Output of a DFT surrogate for known or invented materials (not first-principles results):

Q: What does ML-r2SCAN give for amorphous GeO2-doped WO3 (4 mol% GeO2) (remark: a learned potential made the glass)?
A: The DC dielectric constant is 12.